Predictions of a model fitted to DFT for materials that may not exist:

compound, symmetry, case, method, remark, result
SrSb2V2O11, R-3m, -, ML-r2SCAN meta-GGA, -, elastic constant (C44) 35.6 GPa
RhZn5, P-62m, -, ML-r2SCAN meta-GGA, -, elastic constant (C13) 92 GPa
"non-crystalline Si–N–O–H (28 at.% Si, 16 at.% N, 8 at.% O and 48 at.% H, density 2.348 g/cm³)", -, -, ML-r²SCAN+rVV10, a learned potential made the glass, mean bond length 1.742 Å
SnCa₃Te₄, "P4/mmm, no. 123", -, ML-r²SCAN+rVV10 and r²SCAN, -, mean longitudinal polar phonon 15.6 meV
Ga₆IrNi₅, "Cmmm, no. 65", -, ML-r2SCAN meta-GGA, -, interband ε2 (0.75 eV) 26.9
MgBaO₂, "P3₁21, no. 152", germanium at an interstitial site, "ML-r²SCAN, against HSE06's band edges", -, "defect's deepest level, from the nearer band edge 2.21 eV"
ErRbS₂, "R3̄m, no. 166", -, ML-r2SCAN meta-GGA, -, highest polar longitudinal frequency 296 cm-1
VIrTa, "P6̄m2, no. 187", -, ML-r2SCAN meta-GGA, -, lowest plasma frequency 3.29 eV